These calculated values have been blurred a little, so none is exact

diamond, complex of substitutional S on the C site and H at an interstitial site at nearest-neighbour separation by approximate HSE06 -> binding energy of the -1 complex 1.39 eV
4H-SiC, Al_Si-Cl_C complex by approximate HSE06 -> transition level for +1/0 relative to the VBM 2.5 eV
bixbyite In2O3 in Ia-3, Zn replacing an In atom next to a vacant In site by approximate HSE06 (remark: the host may rearrange around Zn_In–v_In(+1); the host may rearrange around v_In(+1)) -> binding energy of the +1 complex 0.69 eV
m-ZrO2, chlorine atom occupying an oxygen site paired with lanthanum substituting for zirconium by approximate HSE06 -> transition level above valence band (+2/0) 0.37 eV
wurtzite GaN in P63mc, As atom occupying a N site next to In at a Ga site by approximate HSE06 -> transition level above valence band (+1/0) 1.01 eV
θ-Al2O3, vacancy of O next to a vacancy of O by approximate HSE06 -> binding energy in the neutral charge state 0.12 eV
HfZrO4 in Pc, Al on Zr's site next to Si on Hf's site, an ordered alloy by approximate HSE06 (remark: some electrons of Al_Zr–Si_Hf(-3) may be the host's own; some electrons of Si_Hf(-2) may be the host's own) -> defect-pair binding energy for Al_Zr(-1) + Si_Hf(-2) → Al_Zr–Si_Hf(-3) -0.13 eV
crystalline InGaZnO4, with Ga and Zn ordered in rows, first-neighbour pair formed by a vacant In site and Si on the Ga sublattice by approximate HSE06 (remark: Si_Ga–v_In can rearrange into a lower defect) -> binding energy of the pair in charge state -2 1 eV
GeO2 in P3121, W on interstitial sites in charge state +2, α-quartz by approximate r2SCAN (remark: r2SCAN's barrier changed by +0.51 eV from the smaller supercell to the larger, so it may not be converged in the cell's size; In r2SCAN a form with the displaced host atom further from the guest, or the host further rearranged, lies up to 0.1 eV below the lowest compact form) -> migration barrier (along [0 0 1]) 1.53 eV
monoclinic Ga2O3, Fe_Ga-N_O pair by approximate HSE06 -> binding energy (positive if they attract) (Fe_Ga(0) + N_O(0) → Fe_Ga–N_O(0)) 0.38 eV
anatase TiO2, complex of Y in place of one Ti atom and a H_i interstitial by approximate HSE06 -> transition level for +1/0 relative to the VBM 0.82 eV
BN in P63/mmc, C migration by the vacancy mechanism, hexagonal, on N's site, paired with a vacancy of N, charge 0 by approximate HSE06 -> migration barrier (in all three dimensions) 6.47 eV
diamond cubic Si, As on Si's site next to Zn on Si's site by approximate HSE06 -> binding energy (positive if they attract) (As_Si(+1) + Zn_Si(-1) → As_Si–Zn_Si(0)) 1.18 eV
hexagonal La2O3, Ti(i) in charge state +2, unpaired electrons: 2 by approximate r2SCAN (remark: The lowest form's or the saddle's largest moves, in the smaller cell and then in HSE06, add up to over 0.8 Å, so HSE06's value is less sure) -> migration barrier (within the (0 0 1) plane) 1.23 eV
hcp Ti, interstitially diffusing He by approximate r2SCAN -> long-range migration barrier (in all three dimensions) 0.21 eV
zinc-blende CdTe, K interstitial, q = +1 by approximate HSE06 -> migration barrier (in all three dimensions) 0.79 eV
monoclinic HfO2, substitutional Sn on the Hf sublattice next to a Sn_Hf substitution by approximate HSE06 -> binding energy of the -2 complex 0.3 eV
α-quartz SiO2, Zr_Si-V_Si pair by approximate HSE06 (remark: Zr_Si–v_Si can rearrange into a lower defect) -> binding energy, neutral complex from neutral partners 2.49 eV
zinc-blende BAs, substitutional Ga on the B sublattice diffusing with a B vacancy in charge state -3 by approximate HSE06 (remark: The r2SCAN search in 216 sites also met a path whose top is at only about 3.4 eV) -> energy barrier for diffusion (excluding formation) (in all three dimensions) 3.75 eV
zinc-blende GaP in F-43m, complex of a Si atom occupying a Ga site and a vacant P site by approximate HSE06 (remark: Si_Ga–v_P can rearrange into a lower defect) -> thermodynamic charge transition level (+2/0) from the valence band 0.89 eV
wurtzite AlN in P63mc, Mg on Al's site next to Zn on Al's site by approximate HSE06 -> position of the -1/-2 level above the VBM 1.04 eV
zinc-blende ZnSe, W in interstitial configuration, q = +3, unpaired electrons: 3 by approximate HSE06 -> diffusion barrier (in all three dimensions) 2.29 eV